# A fitted model's guesses for possibly hypothetical materials (not simulated directly)

## Ir2Tc3O12 (Cmm2), (001) surface
ML-RPBE results
RPBE adsorption energy of O: 1.0 eV

## RaNiO<sub>3</sub>(10-10) slab (P6<sub>3</sub>/mmc)
ML-RPBE results
RPBE adsorption energy of H: -0.9 eV

## Sc<sub>4</sub>ZrTi<sub>2</sub>N<sub>8</sub>(011) slab (Immm)
ML-RPBE results
RPBE adsorption energy of H: -0.6 eV

## Ta<sub>3</sub>Zn<sub>4</sub>(001) slab (I4/mmm)
ML-RPBE results
RPBE adsorption energy of N: 0.3 eV

## BaWO<sub>3</sub>(001) slab (Pnma)
ML-RPBE results
RPBE adsorption energy of S: -1.9 eV

## Sc<sub>5</sub>ZrN<sub>6</sub>(20-1) slab (C2/m)
ML-RPBE results
RPBE-calculated adsorption energy E<sub>ads</sub> for CO: -0.7 eV

## Cu<sub>2</sub>CdGeS<sub>4</sub>(100) slab (Pc)
ML-RPBE results
RPBE adsorption energy of H: 0.8 eV

## MnFeGa<sub>6</sub>(112) slab (P4/mmm)
ML-r²SCAN results
O adsorption energy (r2SCAN): -0.2 eV